| Formula | Symmetry | Case | Functional | Remark | Result |
|---|---|---|---|---|---|
| CsGd₂CuSe₄ | Cmcm | - | ML-r2SCAN+rVV10 | - | hole effective mass 0.9 m_e |
| LiMgCdAlTe₄ | I4̄ | - | ML-r2SCAN+rVV10 | - | hole effective mass 0.9 m_e |
| Mg₂CdGeS₄ | I4̄2m | - | ML-DFT (r2SCAN) | - | electron effective mass m* 0.5 m_e |
| amorphous Ta₀.₅₁Si₀.₄₉O₁.₁₂₇N₀.₇₅₂ | - | - | ML-DFT (r2SCAN) | a learned potential made the glass | predicted band gap (tail states included) 2.3 eV |
| CsLaCdSe₃ | Cmcm | (130) slab | ML-r2SCAN+rVV10 | - | specific surface energy 0.4 J/m^2 |
| PdCu₃(110) [Pm3̄m] on Hf₂N₂S(0001) [P3̄m1] | - | - | ML-r2SCAN+rVV10 | this method failed a lab check | work per unit area to separate the interface into two free surfaces 1.9 J/m^2 |
| Hf₃MoCo | I4mm | (110) slab | ML-DFT (r2SCAN) | - | specific surface energy 2.0 J/m^2 |
| amorphous Hf₀.₉Zr₀.₀₆Mg₀.₀₄O₁.₀₈₄N₀.₅₈₄ | - | - | ML-r2SCAN with HSE06's shift | a learned potential made the glass; this method failed a lab check | predicted Tauc band gap 3.5 eV |